Ba2SrWN4 (space group P-1) was studied in ML-r²SCAN, where its hole density of states mass equals 5.1 m_e.